Surrogate-model predictions

When In on B's site next to S on N's site in BN [F-43m] is calculated with ML-DFT-HSE06, the complex binding energy (positive if bound) for (In_B–S_N)^+1 from In_B^0 + S_N^+1 is -0.54 eV.
When the Ga-Ba pair (GaHf–BaZr) in ordered Hf0.5Zr0.5O2 [Pc, No. 7] (an ordered alloy) is calculated with estimated DFT-HSE06, the complex binding energy (positive if bound) for (Ba_Zr–Ga_Hf)^-3 from Ba_Zr^-2 + Ga_Hf^-1 is 0.27 eV.
When interstitial C diffusion in lanthanum oxide [P-3m1, No. 164] (hexagonal, neutral) is calculated with ML-predicted DFT-HSE06, the migration barrier is 1.67 eV.
When S migration by the interstitial mechanism in ZrSiO4 [I41/amd] (zircon-type, charge -2) is calculated with ML-estimated DFT-r2SCAN, the migration barrier is 0.36 eV.
When the Sn-Na pair (Sn_i–Na_i) in alpha-tin monoxide is calculated with ML-estimated DFT-HSE06 (remark: shallow levels aren't counted), the (+3/+1) transition level above the valence band is 0.3 eV.
We ran ML-predicted DFT-r2SCAN on interstitial Fe diffusion in zinc oxide [P63mc, No. 186] (wurtzite, neutral) and found that its migration barrier is 0.67 eV.
We ran estimated DFT-r2SCAN on Zr migration by the vacancy mechanism in Pt [Fm-3m] (fcc, on Pt's site, paired with a vacancy of Pt) and found that its migration barrier is 1.53 eV.
We ran surrogate DFT-HSE06 on the O-Sc pair (O_i–Sc_Ga) in IGZO [P2/m, No. 10] (an ordered alloy) (remark: shallow levels aren't counted) and found that its (+2/+1) double donor level above the valence band is 0.26 eV.
When the H-Sn pair (H_i–Sn_Al) in wurtzite aluminum nitride [P63mc, No. 186] is calculated with estimated DFT-HSE06 (remark: shallow levels aren't counted), the (0/−2) transition level above the valence band is 5.11 eV.
We ran ML-DFT-HSE06 on the Sn-P pair (SnCd–PTe) in zincblende cadmium telluride [F-43m, No. 216] (remark: shallow levels aren't counted) and found that its (+1/−1) transition level above the valence band is 1.2 eV.
When the Cr-W pair (Cr_i–W_Ti) in rutile (titanium dioxide) is calculated with surrogate DFT-HSE06, the complex binding energy (positive if bound) for (W_Ti–Cr_i)^+6 from W_Ti^+2 + Cr_i^+3 + h⁺ is -0.38 eV.
When Li on Mg's site next to N on O's site in MgO [Fm-3m] is calculated with ML-DFT-HSE06, the complex binding energy (positive if bound) for neutral defects is 1.56 eV.
When the In-In pair (InMo–InMo) in 2H-molybdenum disulfide is calculated with estimated DFT-HSE06 (remark: shallow levels aren't counted), the (−2/−3) triple acceptor level above the valence band is 0.83 eV.
When the Ni-F pair (Ni_i–F_i) in cubic gallium antimonide is calculated with ML-estimated DFT-HSE06 (remark: shallow levels aren't counted), the (+1/−1) transition level below the conduction band is 0.7 eV.
We ran ML-predicted DFT-HSE06 on the Ti-As pair (TiHf–AsO) in m-hafnium oxide (remark: shallow levels aren't counted) and found that its (+5/+3) transition level above the valence band is 1.63 eV.
We ran ML-predicted DFT-HSE06 on the O-Be pair (O_i–Be_In) in bixbyite indium oxide [Ia-3, No. 206] (remark: shallow levels aren't counted) and found that its (+1/0) donor level above the valence band is 1.37 eV.
When the vacancy-Be pair (VN–BeSi) in beta-silicon nitride is calculated with ML-estimated DFT-HSE06 (remark: shallow levels aren't counted), the (+2/+1) double donor level above the valence band is 0.01 eV.
When the Zr-Ta pair (ZrGa–TaGa) in β-gallium oxide is calculated with surrogate DFT-HSE06 (remark: shallow levels aren't counted), the (+3/+2) triple donor level above the valence band is 2.97 eV.
We ran estimated DFT-HSE06 on the La-Cu pair (LaGa–CuGa) in ZB gallium arsenide and found that its complex binding energy (positive if bound) for E_F at midgap is 0.12 eV.
We ran estimated DFT-HSE06 on the W-Hf pair (WGa–HfGa) in wurtzite gallium nitride (remark: shallow levels aren't counted) and found that its (+2/+1) double donor level below the conduction band is 0.78 eV.
We ran ML-estimated DFT-HSE06 on Nb migration by the interstitial mechanism in SrTiO3 [I4/mcm] (tetragonal, charge +2) and found that its migration barrier is 1.96 eV.
When the Si-Sb pair (SiHf–SbSi) in hafnon (hafnium silicate) is calculated with surrogate DFT-HSE06, the complex binding energy (positive if bound) for neutral defects is 1.5 eV.
We ran ML-estimated DFT-r2SCAN on Y migration by the interstitial mechanism in SiC [P63mc] (4H, charge +1) and found that its migration barrier is 2.4 eV.
We ran ML-DFT-HSE06 on the In-F pair (InZr–FO) in m-zirconia and found that its complex binding energy (positive if bound) for (F_O–In_Zr)^0 from F_O^+1 + In_Zr^-1 is 0.48 eV.
We ran ML-estimated DFT-HSE06 on the F-Ta pair (F_i–Ta_W) in 2H-tungsten diselenide and found that its complex binding energy (positive if bound) for neutral defects is 0.05 eV.
We ran ML-predicted DFT-HSE06 on the vacancy-C pair (VSi–CO) in low quartz (silica) and found that its complex binding energy (positive if bound) for (C_O–v_Si)^0 from C_O^0 + v_Si^0 is 6.77 eV.
We ran surrogate DFT-HSE06 on the Co-Se pair (Co_i–Se_C) in carbon [Fd-3m, No. 227] and found that its complex binding energy (positive if bound) for E_F at the VBM is -2.51 eV.
When vacancy-mediated C diffusion on the P sublattice in gallium phosphide [F-43m, No. 216] (zinc-blende, +2 charge state) is calculated with surrogate DFT-HSE06, the migration barrier is 2.49 eV.
When the Ga-Be pair (GaS–BeZn) in zincblende zinc sulfide [F-43m, No. 216] is calculated with surrogate DFT-HSE06 (remark: shallow levels aren't counted), the (0/−1) acceptor level above the valence band is 1.76 eV.
When the vacancy-Mn pair (VCa–MnCa) in alpha-calcium fluoride is calculated with surrogate DFT-HSE06, the complex binding energy (positive if bound) for neutral defects is 3.29 eV.
When the O-Cl pair (O_i–Cl_i) in ZB indium phosphide is calculated with ML-estimated DFT-HSE06, the complex binding energy (positive if bound) for E_F at the CBM is 0.38 eV.
When the Sr-F pair (SrSn–FO) in rutile tin dioxide is calculated with surrogate DFT-HSE06, the complex binding energy (positive if bound) for E_F at the CBM is 1.5 eV.